ML estimates for materials that may not exist (not simulated directly).

amorphous Si85Y15 oxynitride with 42% N | ML-r²SCAN with HSE06's shift (remark: a learned potential made the glass; this method failed a lab check) | predicted optical band gap (Tauc): 4.92 eV